ML estimates:

ML-r2SCAN+rVV10 shifted to the HSE06 gap gives Rb2K4Zn2O5 (P42/mnm) an efficiency of an ideal solar cell 0.5 μm thick by direct absorption of 3.0 %.
ML-r2SCAN+rVV10 shifted to the HSE06 gap predicts that Cl2 H10 N2 O2 P18 (No. 2) has an efficiency of an ideal solar cell 0.5 μm thick by direct absorption of 4.3 %.
ML-r2SCAN+rVV10 shifted to the HSE06 gap predicts that Ga6 H16 In2 N6 Ni1 (No. 2) has an efficiency of an ideal solar cell 0.5 μm thick by direct absorption of 6.9 %.
ML-r2SCAN+rVV10 shifted to the HSE06 gap gives Co1 Ge12 H10 Se8 (No. 2) an efficiency of an ideal solar cell 0.5 μm thick by direct absorption of 20.4 %.
ML-r2SCAN shifted to the HSE06 gap predicts that B1 O5 Ti1 Y1 (No. 10) has an efficiency of an ideal solar cell 0.5 μm thick by direct absorption of 0.1 %.
ML-r2SCAN shifted to the HSE06 gap predicts that Ag1 Cr1 F4 (No. 15) has an efficiency of an ideal solar cell 0.5 μm thick by direct absorption of 0.0 %.
ML-r2SCAN shifted to the HSE06 gap gives Na2 O3 Zr1 (No. 15) an efficiency of an ideal solar cell 0.5 μm thick by direct absorption of 0.0 %.
ML-r2SCAN+rVV10 shifted to the HSE06 gap gives Cl6 Cs1 In2 Np1 (No. 146) an efficiency of an ideal solar cell 0.5 μm thick by direct absorption of 0.2 %.
ML-r2SCAN shifted to the HSE06 gap gives Na6AsPO8 (Cmc21) an efficiency of an ideal solar cell 0.5 μm thick by direct absorption of 0.0 %.
ML-r2SCAN+rVV10 shifted to the HSE06 gap predicts that K1 Mn1 Na1 S4 V1 (No. 70) has an efficiency of an ideal solar cell 0.5 μm thick by direct absorption of 22.0 %.
ML-r2SCAN shifted to the HSE06 gap predicts that Rb1 Si1 (No. 142) has an efficiency of an ideal solar cell 0.5 μm thick by direct absorption of 20.9 %.
ML-r2SCAN shifted to the HSE06 gap predicts that Na1 Nd1 O12 P4 (No. 15) has an efficiency of an ideal solar cell 0.5 μm thick by direct absorption of 0.0 %.
ML-r2SCAN shifted to the HSE06 gap gives RbAgHfSe2Si (Cmcm) an efficiency of an ideal solar cell 0.5 μm thick by direct absorption of 16.8 %.
ML-r2SCAN shifted to the HSE06 gap gives F6 Pd1 V1 (No. 2) an efficiency of an ideal solar cell 0.5 μm thick by direct absorption of 4.0 %.
ML-r2SCAN+rVV10 shifted to the HSE06 gap predicts that Br2 Ce8 Cl6 F8 O1 S3 (No. 4) has an efficiency of an ideal solar cell 0.5 μm thick by direct absorption of 0.3 %.
ML-r2SCAN shifted to the HSE06 gap predicts that Al2 Ba3 O8 Zr1 (No. 164) has an efficiency of an ideal solar cell 0.5 μm thick by direct absorption of 0.1 %.